Estimated by a model fitted to DFT

Q: What does ML-r2SCAN+rVV10 give for a cubic Pd(100)/cubic Nb<sub>3</sub>Pt(100) junction?
A: The work of separation is 4.66 J/m^2.

Q: What does ML-r2SCAN+rVV10 give for P-6m2 LiPd(0001) on P-6m2 WN(0001)?
A: The work of separation is 5 J/m^2.

Q: What does ML-r2SCAN+rVV10 give for Fm-3m TiC(100) on Fm-3m Rh(111)?
A: The work of separation is 3.57 J/m^2.

Q: What does ML-r2SCAN+rVV10 give for a cubic TbAs(100)/tetragonal Ta<sub>2</sub>B(101) junction?
A: The work of separation is 2.51 J/m^2.

Task: estimate the ML-r2SCAN+rVV10 result for P4/mmm FeNi(001) on Fm-3m Ca(111).
Answer: work of separation 2.29 J/m^2

Task: estimate the ML-r2SCAN+rVV10 result for a monoclinic Te<sub>2</sub>O<sub>5</sub>(001)/orthorhombic BaI<sub>2</sub>(101) junction.
Answer: work of separation 0.59 J/m^2

Q: What does ML-r2SCAN+rVV10 give for a cubic HfMo<sub>2</sub>(100)/cubic HfW<sub>2</sub>(100) junction?
A: The work of separation is 7.32 J/m^2.

Task: estimate the ML-r2SCAN+rVV10 result for a cubic Cu(100)/tetragonal Nb<sub>4</sub>N<sub>5</sub>(100) junction.
Answer: work of separation 2.1 J/m^2

Q: What does ML-r2SCAN+rVV10 give for a cubic Mo(110)/cubic MgSe(100) junction (remark: this method failed a lab check: work of separation)?
A: The work of separation is 1.63 J/m^2.

Task: estimate the ML-r2SCAN+rVV10 result for I4/mmm WSi2(001) on P42/mmc PtS(110) (remark: this method failed a lab check: work of separation).
Answer: work of separation 2.88 J/m^2

Q: What does ML-r2SCAN+rVV10 give for K-terminated cubic perovskite-type KMgF<sub>3</sub>(001) covered by Na(110) (remark: this method failed a lab check: a work of adhesion's change between two substrates)?
A: The work of separation is 0.2 J/m^2.

Task: estimate the ML-r2SCAN+rVV10 result for a cubic TaIr<sub>3</sub>(111)/cubic LaCd(110) junction.
Answer: work of separation 3.4 J/m^2

Q: What does ML-r2SCAN+rVV10 give for a hexagonal TaGe<sub>2</sub>(0001)/tetragonal BaSe<sub>3</sub>(100) junction (remark: this method failed a lab check: work of separation)?
A: The work of separation is 1.66 J/m^2.

Q: What does ML-r2SCAN+rVV10 give for an orthorhombic CrSBr(001)/orthorhombic LaLuO<sub>3</sub>(001) junction?
A: The work of separation is 0.37 J/m^2.

Q: What does ML-r2SCAN+rVV10 give for Pm-3m CoAl(111) on C2/m Al2O3(100) (remark: this method failed a lab check: work of separation)?
A: The work of separation is 0.95 J/m^2.

Q: What does ML-r2SCAN+rVV10 give for a tetragonal Sn(101)/trigonal ZrS<sub>2</sub>(0001) junction (remark: this method failed a lab check: work of separation)?
A: The work of separation is 0.48 J/m^2.

Task: estimate the ML-r2SCAN+rVV10 result for Pm-3m PrB6(111) on R-3m LiCoO2(0001) (remark: this method failed a lab check: work of separation).
Answer: work of separation 0.89 J/m^2

Q: What does ML-r2SCAN+rVV10 give for a cubic Cu(110)/cubic Ir(110) junction?
A: The work of separation is 4.26 J/m^2.

Q: What does ML-r2SCAN+rVV10 give for a hexagonal NbB<sub>2</sub>(10-11)/cubic Nb<sub>3</sub>Sn(110) junction?
A: The work of separation is 4.4 J/m^2.

Q: What does ML-r2SCAN+rVV10 give for a cubic K<sub>2</sub>O(110)/tetragonal Cu<sub>2</sub>HgGeS<sub>4</sub>(110) junction?
A: The work of separation is 1.24 J/m^2.

Task: estimate the ML-r2SCAN+rVV10 result for a cubic Ni<sub>3</sub>Si(110)/tetragonal Nb<sub>3</sub>B<sub>2</sub>(100) junction.
Answer: work of separation 4.83 J/m^2

Q: What does ML-r2SCAN+rVV10 give for Fm-3m NbC(100) on C2/c Lu2SiO5(10-1) (remark: this method failed a lab check: work of separation)?
A: The work of separation is 1.17 J/m^2.

Task: estimate the ML-r2SCAN+rVV10 result for a monoclinic Co<sub>2</sub>Al<sub>9</sub>(101)/orthorhombic YGe<sub>3</sub>(021) junction.
Answer: work of separation 2.39 J/m^2

Task: estimate the ML-r2SCAN+rVV10 result for a cubic VTc(111)/hexagonal Ho(10-10) junction.
Answer: work of separation 3.87 J/m^2

Task: estimate the ML-r2SCAN+rVV10 result for a tetragonal TaO<sub>2</sub>(101)/orthorhombic ScAlN<sub>2</sub>(010) [wurtzite (10-10)] junction (remark: this method failed a lab check: work of separation).
Answer: work of separation 2.51 J/m^2

Q: What does ML-r2SCAN+rVV10 give for a hexagonal Hf(10-10)/orthorhombic TiB(101) junction?
A: The work of separation is 5.07 J/m^2.

Q: What does ML-r2SCAN+rVV10 give for Fm-3m NbN(100) on I4/mmm Rb2CaH4(001) (remark: this method failed a lab check: work of separation)?
A: The work of separation is 0.59 J/m^2.

Q: What does ML-r2SCAN+rVV10 give for a rhombohedral LiPb(11-20)/cubic KZnF<sub>3</sub>(110) junction (remark: this method failed a lab check: work of separation)?
A: The work of separation is 0.74 J/m^2.

Q: What does ML-r2SCAN+rVV10 give for a tetragonal ZnCN<sub>2</sub>(110)/orthorhombic Ba<sub>2</sub>ZnAs<sub>2</sub>(110) junction?
A: The work of separation is 0.73 J/m^2.

Task: estimate the ML-r2SCAN+rVV10 result for a cubic Cu(100)/cubic NiMnSb(111) junction.
Answer: work of separation 2.83 J/m^2

Task: estimate the ML-r2SCAN+rVV10 result for an orthorhombic NiSi(011)/cubic MgAg(111) junction.
Answer: work of separation 2.38 J/m^2

Q: What does ML-r2SCAN+rVV10 give for F-43m BAs(111)B on I41/a BaAu2O4(101)?
A: The work of separation is 3.53 J/m^2.